Estimated by a model fitted to DFT

formula; functional; remark; work of separation [J/m²]
TmNiSb(100) on CdTe(100); surrogate r2SCAN+rVV10; -; 1.53
Mg(0001) bonded to B2O3(01−11) (trigonal boria type); surrogate r2SCAN+rVV10; this method failed a lab check: a work of adhesion's change between two substrates; 0.32
Mo5Ge3(110) on Pt3Ge2(100); surrogate r2SCAN+rVV10; -; 3.82
Pmmn RuB2(001) on F-43m CuI(100); surrogate r2SCAN+rVV10; this method failed a lab check: work of separation; 1.7
Pm-3m YbIn(110) on P42/nmc ZrO2(001); surrogate r2SCAN+rVV10; this method failed a lab check: work of separation; 1.44
VTc(110) on YPt2(110); surrogate r2SCAN+rVV10; -; 4.29
KBr(110) on Rb2O(110); surrogate r2SCAN+rVV10; -; 0.7
GeS(100) on wurtzite CuI(10-10); surrogate r2SCAN+rVV10; -; 0.4
Rh2P(110) on K(110); surrogate r2SCAN+rVV10; -; 1.23
Pt(111) bonded to N-ended TaN(0001) (tungsten carbide structure); surrogate r2SCAN+rVV10; this method has passed no lab check, and failed one on pairs that react; 2.45
Fm-3m NdSe(100) on Fd-3m ZnAl2O4(100); surrogate r2SCAN+rVV10; this method failed a lab check: work of separation; 2.51
CaCO3(0001) on Na3P(10-10); surrogate r2SCAN+rVV10; -; 0.7
YbHg(111) on PtSn2(111); surrogate r2SCAN+rVV10; -; 1.75
Im-3m Na(100) on F-43m Li2AgSb(100); surrogate r2SCAN+rVV10; this method failed a lab check: work of separation; 0.71
Cmcm ScSi(010) on Pnma Sr2Si(100); surrogate r2SCAN+rVV10; this method failed a lab check: work of separation; 0.82
Ni2In3(0001) on TiGe2(010); surrogate r2SCAN+rVV10; -; 1.94
Pb(110) on BAs(110); surrogate r2SCAN+rVV10; this method failed a lab check: work of separation; 1.12
P21/c Co2Al9(101) on Cmcm DyCl3(001); surrogate r2SCAN+rVV10; this method failed a lab check: work of separation; 0.62
Ag2BaGeS4(110) on Li2PdO2(001); surrogate r2SCAN+rVV10; -; 0.54
I4/mmm Pt2Si(101) on Fm-3m KI(110); surrogate r2SCAN+rVV10; this method failed a lab check: work of separation; 0.63
Ru(10-10) on AuBr(001); surrogate r2SCAN+rVV10; this method failed a lab check: work of separation; 1.02
P6/mmm BaAg5(0001) on Im-3m W(110); surrogate r2SCAN+rVV10; -; 2.91
YAg(110) on Mo2N(101); surrogate r2SCAN+rVV10; -; 3.16
TiB(001) on Sm2O2S(01-11); surrogate r2SCAN+rVV10; this method failed a lab check: work of separation; 2.13
Si(111) on AlP(111)A; surrogate r2SCAN+rVV10; -; 1.84
I4/mcm W5Si3(110) on Pm-3n V3Sn(110); surrogate r2SCAN+rVV10; -; 5.78
Pbcn MgNb2O6(100) on Cm AlGa3N4(010) [wurtzite (11-20)]; surrogate r2SCAN+rVV10; -; 1.61
V3B4(001) on Er(10-10); surrogate r2SCAN+rVV10; -; 3.52
Nb(100) on TaGe2(10-11); surrogate r2SCAN+rVV10; -; 3.85
CoAl(110) bonded to LaInO3(010) (orthorhombic perovskite type); surrogate r2SCAN+rVV10; this method failed a lab check: a work of adhesion's change between two substrates; 2.37
Ti2GaN(10-10) on TiO2(110) [P42/mnm]; surrogate r2SCAN+rVV10; this method failed a lab check: work of separation; 1.81
ZrW2(100) on Nb5N6(10-10); surrogate r2SCAN+rVV10; -; 4.93